Predictions of a model fitted to DFT for possibly hypothetical materials.

formula; space group; case; theory; remark; result
amorphous Zr27Si48Te25; -; -; ML-r2SCAN meta-GGA; a learned potential made the glass; total dielectric constant (electronic + ionic) 18.4
V5SbO15; P4/n; -; ML-r2SCAN+rVV10; -; static dielectric constant κ 54.6
LaGdCuTiO6; P-1; -; ML-r2SCAN+U, with HSE06's ε∞; -; static dielectric constant κ 36.3
WSeO; P-6m2; V_O; ML-r2SCAN+rVV10 with HSE06 band edges; further charges may be stable; transition level ε(0/−) measured from the VBM 1.05 eV